- monolayer InSe on Zr(0001): ML-r2SCAN+rVV10 unrelaxed work of separation 4.9 J/m²
- VN(100)/1L-SnSe contact: ML-r2SCAN+rVV10 unrelaxed work of separation 0.7 J/m²
- monolayer Sb2Te3 on TaC(100): ML-r2SCAN+rVV10 unrelaxed work of separation 0.7 J/m²
- Ga(010)/1L-BiOI contact: ML-r2SCAN+rVV10 unrelaxed work of separation 0.3 J/m²